{"formula": "arsenopyrite-type RhSb2", "xc": "ML-G0W0 with spin-orbit coupling", "predicted E_gap [eV]": 0.29}
{"formula": "H7Si14Te14O3", "sg": "Imm2", "xc": "ML-HSE", "predicted E_gap [eV]": 1.25}
{"formula": "ordered MgTe0.75Se0.25", "sg": "Pmm2", "xc": "ML-DD-r2SCANH with spin-orbit coupling", "predicted E_gap [eV]": 3.43}
{"formula": "Cs9CdAs8Cl7", "sg": "P-42m", "xc": "ML-HSE", "predicted E_gap [eV]": 2.22}
{"formula": "Sr3MgGa6O13", "sg": "P32", "xc": "ML-HSE", "predicted E_gap [eV]": 4.76}
{"formula": "ZnSc2Te4 spinel", "xc": "ML-DD-r2SCANH with spin-orbit coupling", "predicted E_gap [eV]": 0.47}
{"formula": "ZrTeSe2", "sg": "Pmn21", "xc": "ML-HSE", "predicted E_gap [eV]": 0.39}
{"formula": "Zn8Ga4NbSb3N16", "sg": "P1", "xc": "ML-HSEsol", "predicted E_gap [eV]": 2.45}
{"formula": "aluminum hydride (AlH5)", "sg": "P2/m", "xc": "ML-HSE", "predicted E_gap [eV]": 3.69}
{"formula": "Ca3Ni2Cu2Sb4", "sg": "P-3m1", "xc": "ML-HSE", "predicted E_gap [eV]": 0.00}
{"formula": "intermetallic FeGa2", "sg": "R-3", "xc": "ML-HSE", "predicted E_gap [eV]": 0.00}
{"formula": "Cs10SiSnBi4P2", "sg": "P63/mcm", "xc": "ML-G0W0 with spin-orbit coupling", "predicted E_gap [eV]": 1.03}